| Compound | Symmetry | Case | Theory | Remark | Result |
|---|---|---|---|---|---|
| PtN2S2 | C2/m | interstitial H, in the growth that favours it most | ML-r2SCAN+rVV10 with HSE06 band edges | further charges may be stable | ΔH_f (E_F = E_VBM + E_g/2) 1.29 eV |
| BeZnSi2P4 | I-4 | Al on Si's site, in the growth that favours it most | ML-r2SCAN with HSE06 band edges | further charges may be stable | ΔH_f (E_F = E_VBM + E_g/2) 0.24 eV |
| Ga₂SiSe | #122 | substitutional F impurity at the Se site (F_Se), growth conditions giving the lowest defect formation energy | ML-r2SCAN with HSE06 band edges | further charges may be stable | ΔH_f (E_F = E_VBM + E_g/2) 2.00 eV |
| gallium sesquiselenide (Ga₂Se₃) | #9 | substitutional F impurity at the Se site (F_Se) | an ML model of the study of a defect (r2SCAN, against HSE06's band edges) | further charges may be stable | defect formation enthalpy at mid-gap E_F under the growth conditions most favourable to the defect 1.06 eV |
| CuAlSnSe₄ | #82 | substitutional Co impurity at the Sn site (Co_Sn), growth conditions giving the lowest defect formation energy | ML-r2SCAN+rVV10 with HSE06 band edges | further charges may be stable | ΔH_f (E_F = E_VBM + E_g/2) 0.99 eV |
| chromium sesquioxide (Cr₂O₃) | #56 | substitutional P impurity at the Cr site (P_Cr), growth conditions giving the lowest defect formation energy | ML-r2SCAN with HSE06 band edges | further charges may be stable | ΔH_f (E_F = E_VBM + E_g/2) 2.30 eV |
| Mg₃Te₂S | #9 | Mg vacancy (V_Mg), growth conditions giving the lowest defect formation energy | ML-r2SCAN+rVV10 with HSE06 band edges | further charges may be stable | ΔH_f (E_F = E_VBM + E_g/2) 1.70 eV |
| Sr₃Ga₃SbSi₂O₁₄ | #150 | substitutional P impurity at the Si site (P_Si), growth conditions giving the lowest defect formation energy | ML-r2SCAN with HSE06 band edges | further charges may be stable | ΔH_f (E_F = E_VBM + E_g/2) -0.44 eV |